Properties predicted by machine learning for real and hypothetical materials:

We ran ML-r2SCAN+rVV10 on CeHSe (P63/mmc) and found that its mean electron mass is 0.82 electron masses.
We ran ML-r2SCAN with HSE06 band edges on MgCu2 on ZnO(0001) (remark: this method failed a lab check) and found that its electron barrier is -0.44 eV.
When Cs₄Sn₂Br₃Cl₉ (#4) (temperature: 300) is calculated with ML-DFT (r2SCAN), the mean lattice thermal conductivity with one isotope of each element at 300 K by the Boltzmann equation in r2SCAN is 0.288 W/(m K).
We ran ML-r2SCAN+rVV10 with HSE06 band edges on Fd-3m Ge(110) on Pnma Sr3GeO(010) and found that its valence offset (film less substrate) is -0.04 eV.
When Hf₂Ga₃ on BeTe(001) is calculated with ML-r2SCAN with HSE06 band edges (remark: this method failed a lab check), the electron barrier is 1.80 eV.
We ran ML-DFT-PBEsol on Zr₃Ta₈C₇ (#12) and found that its resistivity at 300 K is 22.1 μΩ cm.
We ran ML-r2SCAN+rVV10 on Pb2CaGaO (P4/mmm) and found that its plasma frequency is 5.12 eV.
We ran ML-DFT (r2SCAN) on the (100) surface of RaCa6Si3O13 (Fmm2) and found that its surface energy is 1.02 J/m².